Predictions of a model fitted to DFT for possibly hypothetical materials (not calculations):

| Crystal | Space group | System | Theory | Remark | Result |
|---|---|---|---|---|---|
| Hf2Au/GaP(001) contact | - | - | ML-r²SCAN | - | interface energy 0.12 J/m² |
| Co1 Mo1 Ti6 | I4/mmm, #139 | - | ML-r²SCAN | - | estimated band gap 0.00 eV |
| Ni2Si on AlGaN2(000-1) | - | - | ML-r2SCAN with HSE06 band edges | this method failed a lab check | electron barrier 1.82 eV |
| Co1 Ga2 V1 | R3, #146 | - | ML-r²SCAN | - | bulk modulus 143 GPa |
| Zr3Au/AlN(0001) contact | - | - | ML-r²SCAN | - | interface energy 1.56 J/m² |
| Hf1 Te3 Tl2 | P2_1/m, #11 | - | ML-r²SCAN | - | shear modulus 13.5 GPa |
| LaSe(100)/BaS(100) contact | - | - | ML-r2SCAN+rVV10 with HSE06 band edges | this method failed a lab check | electron barrier 0.07 eV |
| O1 Re4 Sb2 | I4/mmm, #139 | (001)-oriented surface | ML-r²SCAN | - | work function 4.51 eV |
| β-Al0.25In0.5Ga1.25O3/β-Ga2O3 heterojunction on a (001) β-Ga2O3 substrate | - | - | an ML model of a dielectric-dependent hybrid+SOC | this method failed a lab check | electron barrier from the first layer into the second 0.20 eV |
| Cd1 Pb2 Pd3 | P6_3/mmc, #194 | (11-20)-oriented surface | ML-r2SCAN+rVV10 | - | surface energy 1.07 J/m² |
| amorphous SiO2/HfO2 with an oxide layer of 75% Mo and 25% Gd | - | - | ML-r²SCAN | a learned potential made the glass; this method failed a lab check; the HfO2 is largely crystalline | threshold shift -0.271 V |
| Ge7 N10 Sr1 | Pc, #7 | - | ML-HSE06 | - | electronic permittivity 4.45 |
| AlSb/Zn0.25Cd0.75Se heterojunction on a (001) GaSb substrate | - | - | ML-HSE06+SOC | this method failed a lab check | hole barrier from the first layer into the second 1.10 eV |
| Au1 Re3 Te2 Tl1 | P4/nmm, #129 | - | ML-r²SCAN | - | phonon-limited resistivity at 300 K 118 μΩ cm |
| TaN(10-10) [P-62m] on a GeAsSe(001) substrate | - | - | ML-r2SCAN+rVV10 | this method failed a lab check | work of separation 1.97 J/m² |
| CuCdCr4S8 | F-43m | - | ML-r²SCAN | - | estimated band gap 0.00 eV |
| amorphous N31Zr25H24B20 (2.708 g/cc) | - | - | ML-r2SCAN+rVV10 | a learned potential made the glass | Young's modulus 251 GPa |
| Be3 N4 W1 | I-42m, #121 | (110)-oriented surface | ML-r²SCAN | - | adsorption energy of H2O by r2SCAN -1.21 eV |
| As15 In8 La7 Zn14 | P-3m1, #164 | - | ML-r²SCAN | - | shear modulus 32.6 GPa |
| V3Nb on amorphous Al2O3 | - | - | ML-r²SCAN | a learned potential made the glass | unrelaxed work of separation 3.11 J/m² |
| Au6 Si7 | R-3m, #166 | (02-21)-oriented surface | ML-r²SCAN | - | surface energy 0.85 J/m² |
| orthorhombic antiperovskite Ca3GeO | Pnma, #62 | - | ML-r²SCAN | without LO-TO splitting | highest zone-center phonon 422 cm⁻¹ |
| ScZn12/4H-SiC(0001) contact | - | - | ML-r2SCAN with HSE06 band edges | this method failed a lab check | electron barrier 1.46 eV |
| SrSi/InGaP2(110) contact | - | - | ML-r²SCAN | - | interface energy -0.51 J/m² |